Estimates from a network trained on simulations for known or invented materials (not first-principles results)

Calculations on PaOSI (R3m) with ML-r2SCAN + SOC yield a valence spin splitting of 3.15 meV. With ML-r2SCAN + SOC, we obtain for Na<sub>2</sub>Se<sub>2</sub>O<sub>8</sub> (P-1) a valence spin splitting of 0.00 meV. With ML-r2SCAN + SOC, we obtain for Sr<sub>2</sub>PN<sub>3</sub> (Cmc2<sub>1</sub>) a valence spin splitting of 0.03 meV. Calculations on Sr3Ga2As4 (C2/c) with ML-r2SCAN + SOC yield a valence spin splitting of 0.00 meV. With ML-r2SCAN + SOC, we obtain for CaBiAlO<sub>4</sub> (Cmcm) a valence spin splitting of 0.00 meV. Calculations on Ge<sub>3</sub>H<sub>14</sub>C<sub>19</sub>N<sub>6</sub> (P4<sub>2</sub>/m) with ML-r2SCAN + SOC yield a valence spin splitting of 0.00 meV. With ML-r2SCAN + SOC, we obtain for CsSbBr<sub>2</sub>Cl<sub>2</sub>F<sub>2</sub> (P-3m1) a valence spin splitting of 0.00 meV. With ML-r2SCAN + SOC, we obtain for Na<sub>3</sub>LaSc<sub>2</sub>S<sub>6</sub> (C2/m) a valence spin splitting of 0.00 meV. With ML-r2SCAN + SOC, we obtain for BaLaZnAl<sub>2</sub>Si<sub>3</sub>O<sub>12</sub>(OH) (P2<sub>1</sub>/m) a valence spin splitting of 0.00 meV. Calculations on Zn<sub>5</sub>OSe<sub>4</sub> (I-4m2) with ML-r2SCAN + SOC yield a valence spin splitting of 0.03 meV. Calculations on C<sub>10</sub>H<sub>8</sub>O<sub>8</sub>Sr (C2/c) with ML-r2SCAN + SOC yield a valence spin splitting of 0.00 meV. Calculations on Sr<sub>2</sub>Nb<sub>2</sub>TeO<sub>10</sub> (P2<sub>1</sub>/c) with ML-r2SCAN + SOC yield a valence spin splitting of 0.00 meV.